Surrogate-model predictions

| Formula | Functional | Remark | Work of separation [J/m²] |
|---|---|---|---|
| Ta2Ni(110) [I4/mcm]/Sr(0001) [P6_3/mmc] interface | ML-estimated r²SCAN+rVV10 | - | 2.26 |
| BaTe(100) [Fm-3m]/Ba3GeO(010) [Pnma] interface | ML-estimated r²SCAN+rVV10 | - | 0.6 |
| P21/m Ta2Se3(10-1) on Pm-3m TbZn(110) | ML-estimated r²SCAN+rVV10 | - | 1.77 |
| TiIr3(110) [Pm-3m]/Ca(100) [Fm-3m] interface | ML-estimated r²SCAN+rVV10 | - | 2.95 |
| Pd(100) [Fm-3m]/TaSi2(0001) [P6_422] interface | ML-estimated r²SCAN+rVV10 | - | 4.66 |
| GaSe(0001) [P-6m2]/ZnF2(100) [P4_2/mnm] interface | ML-estimated r²SCAN+rVV10 | - | 0.29 |
| CoSn(10-10) [P6/mmm]/Sc2C(01-11) [P-3m1] interface | ML-estimated r²SCAN+rVV10 | - | 2.67 |
| LuIr2(100) [Fd-3m]/MgAu(110) [Pm-3m] interface | ML-estimated r²SCAN+rVV10 | - | 2.74 |
| BaZrO3(110) [Pm-3m]/RuIn3(101) [P4_2/mnm] interface | ML-estimated r²SCAN+rVV10 | - | 0.89 |
| Na(110) on Ta2O5(111) (B-type pentoxide structure) | ML-estimated r²SCAN+rVV10 | this method failed a lab check: a work of adhesion's change between two substrates | 1 |
| MoO2(101) [P4_2/mnm]/In(101) [I4/mmm] interface | ML-estimated r²SCAN+rVV10 | - | 1.11 |
| TiSb2(112) [I4/mcm]/Pd2Ge(11-21) [P-62m] interface | ML-estimated r²SCAN+rVV10 | - | 2.01 |
| MoP(10-10) [P-6m2]/NiGe(011) [Pnma] interface | ML-estimated r²SCAN+rVV10 | - | 1.93 |
| PtTe(0001) [R-3m]/CuBS2(110) [I-42d] interface | ML-estimated r²SCAN+rVV10 | this method failed a lab check: work of separation | 0.41 |
| Pt(110) [Fm-3m]/Ti5Si4(101) [P4_12_12] interface | ML-estimated r²SCAN+rVV10 | - | 5.55 |
| K(110) bonded to NiSi2(111) | ML-estimated r²SCAN+rVV10 | this method has passed no lab check, and failed one on pairs that react | 1.16 |
| Al(111) bonded to Bi2O3(−101) | ML-estimated r²SCAN+rVV10 | this method failed a lab check: a work of adhesion's change between two substrates | 1.15 |
| P63/mmc Mg(0001) on F-43m GaSb(110) | ML-estimated r²SCAN+rVV10 | this method failed a lab check: work of separation | 0.95 |
| Fm-3m KCl(100) on R-3m Ca2PI(10-14) | ML-estimated r²SCAN+rVV10 | - | 0.57 |
| W5Si3(100) [I4/mcm]/Mo5Si3(100) [I4/mcm] interface | ML-estimated r²SCAN+rVV10 | - | 5.8 |
| YPt3(111) [Pm-3m]/Sn(100) [I4_1/amd] interface | ML-estimated r²SCAN+rVV10 | - | 2.37 |
| Ag2O(110) [Pn-3m]/NaCl(110) [Fm-3m] interface | ML-estimated r²SCAN+rVV10 | - | 0.77 |
| HfRu(100) [Pm-3m]/Ru(10-10) [P6_3/mmc] interface | ML-estimated r²SCAN+rVV10 | - | 5.42 |
| Cu(111) bonded to Al-ended AlB2(0001) | ML-estimated r²SCAN+rVV10 | this method has passed no lab check, and failed one on pairs that react | 3.26 |
| CuS2(100) [Pa-3]/YZn(100) [Pm-3m] interface | ML-estimated r²SCAN+rVV10 | - | 4.99 |
| Ir(111) bonded to GaN(11−20) | ML-estimated r²SCAN+rVV10 | this method failed its lab check | 2.23 |
| ZrNi3(0001) [P6_3/mmc]/Mo2C(010) [Pbcn] interface | ML-estimated r²SCAN+rVV10 | - | 4.37 |
| P63mc CdSe(10-10) on Pnma AlO2H(100) | ML-estimated r²SCAN+rVV10 | - | 0.32 |
| NbGa3(101) [I4/mmm]/SnO2(101) [P4_2/mnm] interface | ML-estimated r²SCAN+rVV10 | this method failed a lab check: work of separation | 2.19 |
| Na3Sb(10-10) [P6_3/mmc]/ThSiO4(110) [I4_1/amd] interface | ML-estimated r²SCAN+rVV10 | - | 0.64 |
| CrB4(001) [Pnnm]/Li(111) [Im-3m] interface | ML-estimated r²SCAN+rVV10 | - | 2.5 |
| Pnma HfSi(210) on R-3m Ca2PI(0001) | ML-estimated r²SCAN+rVV10 | this method failed a lab check: work of separation | 0.27 |